Neural-network predictions for possibly hypothetical materials (not first-principles results).

BaCr on amorphous HfSiO4; ML-r2SCAN (remark: a learned potential made the glass); work per unit area to separate the interface without relaxation 2.32 J m⁻²
PdAu2Ta4 [R-3m]; ML-r²SCAN+rVV10; plasma energy ħω_p 4.62 eV
Hg2SnGeP4 [I-4], missing phosphorus atom; ML-DD-RSH-CAM (remark: further charges may be stable); charge-state transition level (0/+) referenced to the VBM 0.45 eV
junction between SrZrxSn1−xO3 (x = 0.25) and SrZrxTi1−xO3 (x = 0.25) on a (001) K0.5Na0.5Ta0.25Nb0.75O3 substrate; an ML model of a dielectric-dependent hybrid+SOC (remark: this method failed a lab check); conduction-band edge of SrZr0.25Ti0.75O3 above that of SrZr0.25Sn0.75O3 -1.24 eV
ScCrO4 [Fddd]; ML-r²SCAN+U (remark: without LO-TO splitting); highest Γ-point phonon frequency 914 cm-1
K3SiTe3 [P2_1/c]; ML-r²SCAN+rVV10; hole effective mass mh* 1.72 m_e
ZrGeTe3 [Pnma]; ML-r2SCAN; predicted VBM–CBM gap 0.33 eV
GaN/Y0.9Si0.1O1.55 interface; ML-r²SCAN with hybrid band edges (remark: a learned potential made the glass; this method failed a lab check); conduction-band offset ΔEc (barrier for electrons) 1.70 eV